Estimates for ideal, clean interfaces

| Compound | Functional | Remark | Ideal work of separation [J/m^2] |
|---|---|---|---|
| film of Pm-3m CoGa(110) on I41/amd Sn(101) | ML-predicted r2SCAN+rVV10 | - | 2 |
| film of Pm-3m NdCd(110) on R3m BaTiO3(11-20) | ML-predicted r2SCAN+rVV10 | this method failed a lab check: work of separation | 2.2 |
| film of P-421c Pd4S(001) on P6/mmm ThNi2(10-11) | ML-predicted r2SCAN+rVV10 | - | 3.9 |
| film of P63/mmc Tb(10-11) on Cmcm Zr3AlN(021) | ML-predicted r2SCAN+rVV10 | - | 2.9 |